Machine-learning estimates

With ML-r2SCAN, we obtain for YSiBr<sub>5</sub> (P2<sub>1</sub>/m) an estimated band gap of 2.34 eV.
With ML-r2SCAN, we obtain for a-SiO<sub>2</sub>/a-HfO<sub>2</sub> (oxide layer: 75% Ac + 25% Hg) (remark: a learned potential made the glass; this method failed a lab check; the HfO2 is largely crystalline) a threshold shift of -0.781 V.
With ML-r²SCAN+U, we obtain for KFeO<sub>2</sub> (Pna2<sub>1</sub>) (remark: without LO-TO splitting) a top optical phonon of 760 cm⁻¹.
Calculations on the (021) surface plane of Si<sub>3</sub>Sn<sub>2</sub>Te<sub>4</sub> (C2/c) with ML-r²SCAN+rVV10 yield a work function of 4.53 eV.
With ML-r2SCAN, we obtain for K<sub>2</sub>AuPuO<sub>6</sub> (I4/mmm) a hole mass of 2.25 m_e.
Calculations on the (041) surface plane of KCuPaSe<sub>3</sub> (Cmcm) with ML-r²SCAN+rVV10 yield an ionization potential of 3.54 eV.
With ML-r2SCAN, we obtain for the (010) surface plane of MgPtO<sub>2</sub> (Cmmm) an adsorption energy of H by r2SCAN of -0.09 eV.
Calculations on Ni<sub>8</sub>Pt<sub>2</sub>Si (C2/m) with ML-r2SCAN yield a shear modulus of 83 GPa.
With ML-r²SCAN+rVV10, we obtain for Mg<sub>3</sub>InAuSe<sub>3</sub>S<sub>2</sub> (C2/m) a bulk modulus of 61 GPa.
Calculations on rhombohedral Sr<sub>3</sub>P<sub>2</sub>O<sub>8</sub> (01-12) covered by monoclinic InNbO<sub>4</sub> (010), coincidence cell 2 with ML-r²SCAN+rVV10 with HSE06 band edges yield a valence offset (film less substrate) of 0.11 eV.
With ML-r2SCAN, we obtain for ErZrSbS5 (Pnma) (at 300 K) an isotopically pure lattice thermal conductivity of 1.62 W/(m K).
With ML-r²SCAN+rVV10, we obtain for the (01-13) surface plane of Rh<sub>5</sub>CaPt<sub>6</sub> (P-3m1) a work function of 4.73 eV.